formula & method & remark & electron injection barrier [eV] \\
\hline
BiAgS2(001) [Pnma] with a DyH2(111) [Fm-3m] overlayer & ML-r2SCAN+rVV10 with HSE06 band edges & this method failed a lab check; 4f levels left out & -0.12 \\
TaON(111) [P21/c] with a Pt2Si(112) [I4/mmm] overlayer & ML-r2SCAN+rVV10 with HSE06 band edges & this method failed a lab check & 0.55 \\
HfZrO4(001) [P21] [ferroelectric hafnia (100)] with a MgCu2(110) [Fd-3m] overlayer & ML-r2SCAN+rVV10 with HSE06 band edges & this method failed a lab check & 1.20 \\
Al2O3(01-12) [R-3c] with an YSi(111) [Cmcm] overlayer, fit 2 & ML-r2SCAN+rVV10 with HSE06 band edges & this method failed a lab check & 3.30 \\
InSe(0001) [P63/mmc] with a CoAl(100) [Pm-3m] overlayer & ML-r2SCAN+rVV10 with HSE06 band edges & this method failed a lab check & 0.56 \\
La2SiO5(10-1) [P21/c] with a K(100) [Im-3m] overlayer & ML-r2SCAN+rVV10 with HSE06 band edges & this method failed a lab check & 1.41 \\
Ba2Bi2O5(100) [P21/c] with a V3Ge(110) [Pm-3n] overlayer & ML-r2SCAN+rVV10 with HSE06 band edges & this method failed a lab check & 0.57 \\
Al2O3(11-23) [R-3c] with an ErAs(100) [Fm-3m] overlayer & ML-r2SCAN+rVV10 with HSE06 band edges & this method failed a lab check; 4f levels left out & 3.98 \\
In6S7(001) [P21/m] with a Ti3AlN(110) [Pm-3m] overlayer & ML-r2SCAN+rVV10 with HSE06 band edges & this method failed a lab check & 0.01 \\
ZrGeO4(001) [I41/a] with a Nb(110) [Im-3m] overlayer & ML-r2SCAN+rVV10 with HSE06 band edges & this method failed a lab check & 1.19 \\
MgO(100) [Fm-3m] with a ScAs(100) [Fm-3m] overlayer & ML-r2SCAN+rVV10 with HSE06 band edges & this method failed a lab check & 3.49 \\
P-3m1 PtSe2(0001) on F-43m AlP(110) & ML-r2SCAN+rVV10 with HSE06 band edges & this method failed a lab check & 0.91 \\
Ca2Ge(001) [Pnma] with a Cu2SnTe3(010) [Imm2] overlayer & ML-r2SCAN+rVV10 with HSE06 band edges & this method failed a lab check & 0.74 \\
Cu2MgSiSe4(110) [Pmn21] with a Na(110) [Im-3m] overlayer & ML-r2SCAN+rVV10 with HSE06 band edges & this method failed a lab check & 0.31 \\
RbCl(100) [Fm-3m] with a WC(10-10) [P-6m2] overlayer & ML-r2SCAN+rVV10 with HSE06 band edges & this method failed a lab check & 4.33 \\
CdSe(100) [F-43m] with a CoGe(001) [C2/m] overlayer, fit 3 & ML-r2SCAN+rVV10 with HSE06 band edges & this method failed a lab check & 0.26 \\
CaMg2As2(10-11) [P-3m1] with a TiC(100) [Fm-3m] overlayer & ML-r2SCAN+rVV10 with HSE06 band edges & this method failed a lab check & 1.42 \\
ZnGa2S4(100) [I-4] with a NdHg(100) [Pm-3m] overlayer & ML-r2SCAN+rVV10 with HSE06 band edges & this method failed a lab check; 4f levels left out & 1.02 \\
ZnSe(100) [F-43m] with a ScTe(10-10) [P63/mmc] overlayer & ML-r2SCAN+rVV10 with HSE06 band edges & this method failed a lab check & 0.53 \\
ScVO4(101) [I41/amd] with a Hf3Ge2(110) [P4/mbm] overlayer & ML-r2SCAN+rVV10 with HSE06 band edges & this method failed a lab check & 0.24 \\
ScPO4(110) [I41/amd] with an Ir2P(110) [Fm-3m] overlayer & ML-r2SCAN+rVV10 with HSE06 band edges & this method failed a lab check & 2.45 \\
Cu2ZnGeSe4(101) [I-42m] with a ThTe(111) [Pm-3m] overlayer & ML-r2SCAN+rVV10 with HSE06 band edges & this method failed a lab check & 0.09 \\
CaSnF6(01-12) [R-3] with an Al(111) [Fm-3m] overlayer & ML-r2SCAN+rVV10 with HSE06 band edges & this method failed a lab check & 0.65 \\
BN(111)A [F-43m] with a NiS(10-11) [R3m] overlayer, fit 2 & ML-r2SCAN+rVV10 with HSE06 band edges & this method failed a lab check & 3.52 \\